Surrogate-model predictions

At the ML-r2SCAN+rVV10 level, Pm-3m FeCo(110) on Pnnm CrB4(001) shows an ideal work of separation of 4.9 J m⁻².
At the ML-r2SCAN+rVV10 level, Ca2AsI(10-14) with an AlSb(100) overlayer shows an ideal work of separation of 1 J m⁻².
According to ML-r2SCAN+rVV10, WO3(001) with a Ba2ZrS4(001) overlayer has an ideal work of separation of 0.4 J m⁻².
At the ML-r2SCAN+rVV10 level, the Ir(111)/W2C(101) interface (remark: this method has passed no lab check, and failed one on pairs that react) shows an ideal work of separation of 4.7 J m⁻².
According to ML-r2SCAN+rVV10, Ge4As2Te7(0001) with a KCuO2(010) overlayer has an ideal work of separation of 0.2 J m⁻².
At the ML-r2SCAN+rVV10 level, TiSi(001) with a HfN(100) overlayer shows an ideal work of separation of 2.5 J m⁻².
At the ML-r2SCAN+rVV10 level, P6222 NbGe2(10-10) on P6222 NbSi2(10-10) shows an ideal work of separation of 4.6 J m⁻².
At the ML-r2SCAN+rVV10 level, KAlF4(001) with a HfO2(010) (Pbca) overlayer shows an ideal work of separation of 0.3 J m⁻².
According to ML-r2SCAN+rVV10, TiSi2(010) (Cmcm) with a Ca(100) overlayer has an ideal work of separation of 2.2 J m⁻².
At the ML-r2SCAN+rVV10 level, CsHgF3(100) with a Ti4O5(001) overlayer (remark: this method failed a lab check: work of separation) shows an ideal work of separation of 3.7 J m⁻².
According to ML-r2SCAN+rVV10, P21/c ZrO2(110) on R-3m RbHoSe2(0001) has an ideal work of separation of 0.3 J m⁻².
According to ML-r2SCAN+rVV10, P21212 Pd7Se4(110) on P63/mmc CrSb(10-10) has an ideal work of separation of 1.9 J m⁻².
At the ML-r2SCAN+rVV10 level, P63/mmc K3P(10-10) on I-42m Cu2CdGeSe4(103) shows an ideal work of separation of 0.9 J m⁻².
At the ML-r2SCAN+rVV10 level, HfW2(111) with an Al(111) overlayer shows an ideal work of separation of 4.6 J m⁻².
At the ML-r2SCAN+rVV10 level, hexagonal ZnS(10-10) with a MnPt(110) overlayer (remark: this method failed a lab check: work of separation) shows an ideal work of separation of 1.5 J m⁻².
According to ML-r2SCAN+rVV10, Re(10-11) with a Ti6Ge5(110) overlayer has an ideal work of separation of 5 J m⁻².
According to ML-r2SCAN+rVV10, Fm-3m Pt(100) on P63/mmc Pm(0001) has an ideal work of separation of 5 J m⁻².
According to ML-r2SCAN+rVV10, Pm-3m VTc(110) on Fd-3m Si(100) (remark: this method failed a lab check: work of separation) has an ideal work of separation of 3.3 J m⁻².
According to ML-r2SCAN+rVV10, Pm-3m ZrRh3(100) on Pbam PbZrO3(100) (remark: this method failed a lab check: work of separation) has an ideal work of separation of 1.4 J m⁻².
At the ML-r2SCAN+rVV10 level, I4/mmm TiGa3(001) on P4/nmm WO3(001) (remark: this method failed a lab check: work of separation) shows an ideal work of separation of 1.5 J m⁻².
According to ML-r2SCAN+rVV10, ZrTe3(10-1) with a hexagonal NbN(10-11) overlayer has an ideal work of separation of 2.5 J m⁻².
At the ML-r2SCAN+rVV10 level, AlF3(10-14) with a Pt(111) overlayer (remark: this method failed a lab check: work of separation) shows an ideal work of separation of 0.5 J m⁻².
At the ML-r2SCAN+rVV10 level, Pm-3m AuZn(110) on I4/mmm MoSi2(001) shows an ideal work of separation of 2.2 J m⁻².
At the ML-r2SCAN+rVV10 level, LiZnP(110) with an Ag2ZnSnS4(001) overlayer shows an ideal work of separation of 0.8 J m⁻².